Values estimated by a neural network for real and hypothetical materials (not calculations)

When Rh<sub>7</sub>Zn<sub>2</sub>Al<sub>10</sub>Ti<sub>7</sub> (#189) is calculated with ML-r2SCAN, the plasma energy ħω_p is 2.10 eV.
When Re<sub>4</sub>Co<sub>9</sub>Hf<sub>3</sub>B<sub>12</sub> (#139) is calculated with ML-r2SCAN, the plasma energy ħω_p is 2.30 eV.
We ran ML-r2SCAN on Al<sub>2</sub>Ga<sub>2</sub>PdMg<sub>2</sub> (#12) and found that its plasma energy ħω_p is 5.69 eV.
We ran ML-r2SCAN on Fe<sub>9</sub>Al<sub>3</sub>La<sub>4</sub>C<sub>12</sub> (#71) and found that its plasma energy ħω_p is 1.39 eV.
When La<sub>3</sub>AgAs<sub>2</sub>In<sub>3</sub> (#189) is calculated with ML-r2SCAN, the plasma energy ħω_p is 2.58 eV.
We ran ML-r2SCAN on InPt<sub>4</sub>Sc<sub>2</sub> (#166) and found that its plasma energy ħω_p is 4.00 eV.
When Co<sub>2</sub>Al<sub>4</sub>Sc<sub>3</sub> (#12) is calculated with ML-r2SCAN, the plasma energy ħω_p is 2.58 eV.
When NiLaAsN (#129) is calculated with ML-r2SCAN, the plasma energy ħω_p is 3.43 eV.